formula & symmetry & case & functional & remark & result \\
\hline
Cs₄Rb₂CuSi₂S₈ & P4₂/mnm & - & ML-r²SCAN & - & isochoric specific heat at 298 K 0.360 J/(g K) \\
CrBO₂ & P2/c & - & ML-r2SCAN+U & - & log moment slope with log volume 0.24 \\
Nd2TiO5 & Pnma & - & ML-r²SCAN & - & vibrational free energy (298 K) 33 meV/atom \\
W(NpBr₄)₂ & C2/m & - & ML-r2SCAN+U+rVV10 & - & hydrostatic bulk modulus 20 GPa \\
NaTlV2MoSe4 & P-1 & - & ML-r2SCAN+rVV10 shifted to the HSE06 gap & - & direct absorption at 589 nm 23.4 per μm \\
Sc₂Se₃ & Cc & vacant scandium site, in the growth that favours it most & ML-r2SCAN with HSE06 band edges & further charges may be stable & formation energy with Fermi level at valence band top (charge -1) 2.40 eV \\
Ca₅MgAl₄ & P4/mmm & - & ML-r²SCAN & - & colour CIELAB (L*) 82.1 \\
Sc₂AlFeO₆ & R3 & - & ML-r2SCAN+U and HSE06 & - & total infrared intensity 10504 km/mol \\
ScTaO4 & P2/c & Zn on Sc's site & ML-r2SCAN with HSE06 band edges & further charges may be stable & transition level below conduction band (0/-1) 4.78 eV \\
SnGa₉Al₃ & C2/m & - & ML-r²SCAN & - & interband ε2 (1.5 eV) 53.6 \\
Mo₄₂Te₅₈ glass & - & - & ML-r2SCAN+rVV10 & a learned potential made the glass & mean coordination 5.3 \\
Bi₂Pu₂O₅(PuO₃)₂ & P2₁/c & substitutional gallium on the plutonium site & ML-r2SCAN with HSE06 band edges & further charges may be stable & transition level below conduction band (0/-1) 2.04 eV \\
Ga₂Co₃Sn₄Pt & P1 & - & ML-r²SCAN & - & highest plasma frequency 3.13 eV \\
CaIr₁₂ & I4/mmm & - & ML-r²SCAN & - & lowest plasmon 14.7 eV \\
Na2CaGeCl6 & R3 & - & ML-r2SCAN+rVV10 shifted to the HSE06 gap & - & onset of direct absorption at 1 per μm 4.99 eV \\
Mg₂MnV₂O₈ & C2/c & at 300 K & ML-r2SCAN+U & - & tunnelling percent of conductivity 12.7 \\